CrMn6W (Amm2) by ML-r²SCAN => shear modulus 68 GPa
tetragonal ordered Li3Zn4Sb2.5As1.5 (#111) by ML-r2SCAN+rVV10 => shear modulus 34.8 GPa
LiLaGe (Pnma) by ML-r²SCAN => shear modulus 34.3 GPa
monoclinic Ag3Ca3SbTe9Y2 (#11) by ML-r2SCAN+rVV10 => shear modulus 20.9 GPa